Surrogate-model predictions for possibly hypothetical materials (not first-principles results):

[an ML model of an independent-particle absorption spectrum (r2SCAN, shifted to HSE06's gap)] tetragonal Sc₂Hf₂O₅S₂ (#139): refractive index n (λ = 589 nm) = 2.32
[ML-r2SCAN] orthorhombic CaAuGe₂Al (#44): g(E_F) = 0.248 per eV per atom
[ML-r2SCAN] orthorhombic Sc₁₀Mn₉Ga₂Ir₃ (#65): magnitude of the spin polarisation P at the Fermi energy = 0.9 %
[ML-r2SCAN] trigonal Ti₂Pd₃Al (#164): reflectance dip wavelength = 477 nm
[ML-r2SCAN] rhombohedral Mn(H₂VO₂)₂ (#148): vibrational Helmholtz free energy at 50 K = 137.1 meV per atom
[ML-r2SCAN shifted to the HSE06 gap] tetragonal GdSc(AsO₄)₂ (#119): refractive index n (λ = 589 nm) = 1.88
[ML-r2SCAN+rVV10] tetragonal HfSiS(001) on hexagonal Ta₂GaC(0001): contact potential = -0.34 eV
[ML-r2SCAN] hexagonal Zn₁₀In₂Rh₁₂Au (#187): Debye sound velocity v_D = 2.82 km s⁻¹
[ML-r2SCAN] hexagonal Ti₂₁Ge₄Mo₃As₈ (#189): T_Debye = 449 K
[ML-r2SCAN] monoclinic BaAl₄O₇ (#15): predicted volume deformation potential of the band gap a_V = -5.07 eV
[ML-r2SCAN] CaZn2Ag6 (P4/mmm): resistivity–mean free path product (ρλ) = 12.2 ×10⁻¹⁶ Ω m²
[ML-r2SCAN] tetragonal MnPd₂Ir (#139): lowest principal unscreened plasma frequency = 3.23 eV
[ML-r2SCAN+rVV10 with HSE06 band edges] tetragonal CsNaTe (#129), nitrogen at the tellurium position (N_Te), in the growth environment that most promotes this defect (remark: further charges may be stable): E_f(q = -1, E_F = E_VBM) = 5.19 eV
[ML-r2SCAN] orthorhombic SrLaMg₃Si₄Rh (#59): ħω of the lowest plasmon = 14.0 eV
[ML-r2SCAN] LaHfZrIr2 (I-4m2): T_vis of a 10 nm film = 27.0 %
[ML-r2SCAN+rVV10] trigonal SrMg₂As₂(0001) on cubic SrF₂(111): potential step due to the interface dipole = 1.11 eV
[ML-r2SCAN+rVV10] Ag(111)/Y₂Si₂O₇(110) (remark: this method failed a lab check): adhesion work (no more than twice the surface energy of the metal) = 0.68 J m-2
[ML-r2SCAN+U shifted to the HSE06 gap] triclinic Ni₇Fe₂₂O₄₀ (#2): birefringence value (Δn) at λ = 589 nm = 0.063
[ML-r2SCAN+rVV10 with HSE06 band edges] rhombohedral CdCN₂(011̄2)/tetragonal Cu₂CdSiTe₄(001) interface: conduction band step from Cu₂CdSiTe₄ to CdCN₂ = 1.23 eV
[ML-r2SCAN+rVV10 and r2SCAN] orthorhombic BaAg₂GeS₄ (#23): effective d_33 along the optimum direction = 1.3 pC/N
[ML-r2SCAN] tetragonal Tm₂Co₂₄Si₂₆Bi₃ (#121): max. plasma freq. = 2.92 eV
[ML-r2SCAN] orthorhombic Y₄ZnAl₃ (#25): max. plasma freq. = 3.93 eV
[ML-r2SCAN] monoclinic SeO (#4): Debye sound velocity v_D = 1.66 km s⁻¹
[ML-r2SCAN+rVV10] monoclinic SiH₃Br (#14): atomization energy per atom = 2.95 eV/atom